Machine-learning estimates, not calculations

## sinoite (disilicon dinitride oxide), C–S defect pair (C_{N}–S_{N})
ML-predicted HSE06 hybrid DFT results
E_b (> 0 is attractive) for neutral defects: 3.64 eV

## cubic indium oxide, Ba–Ca defect pair (Ba_{In}–Ca_{In})
surrogate HSE06 hybrid DFT results
E_b (> 0 is attractive) for neutral defects: 0.83 eV

## CuAu-I ordered In0.5Ga0.5As (space group P-4m2, tetragonal), Zr–Na defect pair (Zr_{Ga}–Na_{i}), atomically ordered alloy
surrogate HSE06 hybrid DFT results
E_b (> 0 is attractive) for Zr_{Ga} (q = +1) + Na_{i} (q = +1) -> (Zr_{Ga}-Na_{i}) (q = +2): -0.23 eV

## aluminum nitride, defect pair of a W-on-Al substitution and interstitial vanadium
ML-HSE06 hybrid DFT results
E_b (> 0 is attractive) for W_{Al} (q = +1) + vanadium_{i} (q = +1) -> (W_{Al}-vanadium_{i}) (q = +2): 0.48 eV

## wurtzite GaN (space group P63mc), Hf on Ga's site next to Mn on Ga's site
ML-HSE06 hybrid DFT results
E_b (> 0 is attractive) for Hf_{Ga} (q = +1) + Mn_{Ga} (q = 0) -> (Hf_{Ga}-Mn_{Ga}) (q = +1): 0.22 eV

## sapphire (alumina), C–Cl defect pair (C_{O}–Cl_{i})
ML-predicted HSE06 hybrid DFT results
E_b (> 0 is attractive) for neutral defects: 2.41 eV

## 2H-molybdenum disulfide (space group P6_3/mmc, hexagonal), Nb–Ta defect pair (Nb_{Mo}–Ta_{Mo})
ML-HSE06 hybrid DFT results
remark: shallow levels aren't counted
(−1/−2) CTL above the VBM: 0.36 eV

## cubic scandium oxide, Be–C defect pair (Be_{Sc}–C_{Sc})
ML-estimated HSE06 hybrid DFT results
E_b (> 0 is attractive) for Be_{Sc} (q = -1) + C_{Sc} (q = -1) -> (Be_{Sc}-C_{Sc}) (q = -2): 0.74 eV